Rough figures, taken from calculations and perturbed at random

When tungsten at the hafnium position paired with sulfur at the oxygen position in monoclinic HfO2 (space group No. 14) is calculated with approximate HSE (remark: some electrons of S_O–W_Hf(-3) may be the host's own; some electrons of W_Hf(-3) may be the host's own; a level of S_O–W_Hf may be missing), the association energy for S_O^0 + W_Hf^3- -> (S_O–W_Hf)^3- (positive if bound) is 1.17 eV.